| Compound | Theory | Remark | Result |
|---|---|---|---|
| Cu3Au(111) on ZrSiO4(101) (zircon structure) | ML-r2SCAN+rVV10 | this method failed a lab check | work of separation 1.0 J/m² |
| amorphous 37.9Ga2O3·40ZnO·22.1HfO2 | ML-r2SCAN+rVV10 | a learned potential made the glass | Young's modulus 110 GPa |